* ordered Mg0.25Cd0.75Se [I-42m, tetragonal]: ML-r²SCAN+rVV10 shear modulus 15.0 GPa